Provenance: each value below was estimated by a machine-learned model emulating the named method, and none was calculated or measured. Some random noise has been added.

The surrogate hybrid DFT (HSE06) functional places the pair binding energy for neutral defects (isolated defects minus complex) for a defect pair of a Te dopant on an O site and a vanadium dopant on a Ge site in quartz-type germanium dioxide at -0.9 eV.
The surrogate hybrid DFT (HSE06) result for the binding energy (positive if they attract) (between neutral defects) of a complex of antimony incorporated on the nitrogen sublattice and a nitrogen self-interstitial in h-boron nitride is about 4.3 eV.
[surrogate hybrid DFT (HSE06)] The binding energy (positive if they attract) (between neutral defects) for interstitial Ag adjacent to a substitutional As impurity at the O site (Ag_i–As_O) in Cu2O (Pn-3m, no. 224) is 2.6 eV.
The surrogate hybrid DFT (HSE06) number for the association energy for neutral pair from neutral constituents (positive = bound) of an As substitutional on C paired with an O interstitial defect in 3C-SiC is 1.1 eV.
The table lists the surrogate hybrid DFT (HSE06) E_bind (positive = bound) for neutral pair from neutral constituents for a Re-on-W substitution next to Fe in an interstitial position in tungstenite (WS2) (P6_3/mmc) as 1.28 eV.
Modelling the Zr-Co pair (Zr_i–Co_Zr) in monoclinic zirconium(IV) oxide (#14) with surrogate hybrid DFT (HSE06), one finds that the binding energy (neutral defects, positive means attraction) is 8.04 eV.
Note on a bromine-for-selenium substitution paired with the copper interstitial in cubic ZnSe: binding energy (positive if they attract) (between neutral defects) with surrogate hybrid DFT (HSE06) is about 0.7 eV.
In this work, the pair binding energy (neutral pair from neutral constituents, energy released on pairing) for interstitial Ru next to interstitial Ru in 2H-MoS2 (P63/mmc) at the surrogate hybrid DFT (HSE06) level is 1.0 eV.
When Cl on O's site next to Te on O's site in theta-Al2O3 (C2/m) is treated with surrogate hybrid DFT (HSE06), the pairing energy (positive means attraction) for neutral defects is -1.1 eV.
The surrogate hybrid DFT (HSE06) value of the pair binding energy (neutral pair from neutral constituents, isolated defects minus complex) for a substitutional Pt impurity at the B site adjacent to a substitutional Te impurity at the As site in cubic boron monoarsenide (F-43m) is about 0.5 eV.
Result for the carbon-molybdenum pair (C_{O}–Mo_{Cu}) in red copper oxide (Pn-3m), surrogate hybrid DFT (HSE06) level, binding energy (positive if they attract) (between neutral defects): about 2.8 eV.
For Ba on Ge's site next to interstitial F in alpha-quartz GeO2 (P3121), the binding energy (positive if they attract) (between neutral defects) expected from surrogate hybrid DFT (HSE06) is 1.3 eV.
Modelling the vacancy-Na pair (V_O–Na_In) in bixbyite In2O3 (Ia-3, No. 206) with surrogate hybrid DFT (HSE06), one finds that the binding energy (positive if they attract) (between neutral defects) is 4.4 eV.
